ML-vdW-DF3-opt2 gives V3W4Mo4 in C2/m, #12 a predicted E_gap of 0.00 eV. ML-r2SCAN with hybrid band edges predicts that amorphous Zr0.7Al0.3O1.59N0.18 on 1L MoTe2 (remark: a learned potential made the glass; this method failed a lab check) has an electron barrier height of 1.31 eV. ML-r2SCAN+rVV10 gives a neutral Be vacancy in BeAl2S4 in Pnma (Be-rich) an E_form of 4.74 eV. ML-DFT-r2SCAN gives Mg4Nb2S9 in P1, #1 a conduction-band effective mass of 1.46 m0.